Estimates for ideal, clean interfaces

TiSi₂(010) (Cmcm)/bcc V(111) interface; estimated r2SCAN+rVV10; work of separation: 5 J/m²